Surrogate-model predictions

compound  system  theory  remark  result
4H-silicon carbide  Si-vacancy-assisted migration of Si-site Bi, q=0  surrogate DFT-HSE06  -  migration barrier 5.61 eV
monoclinic gallium oxide  P on the O site complexed with Zn on the Ga site (PO–ZnGa)  ML-DFT-HSE06  shallow levels aren't counted  trap level E_t − E_v (1-/2-) 3.25 eV